Surrogate-model predictions

When the Ti-As pair (TiGe–AsGe) in rutile germanium dioxide is calculated with estimated HSE06 (remark: shallow levels aren't counted), the transition level above valence band (+1/-1) is 3.56 eV.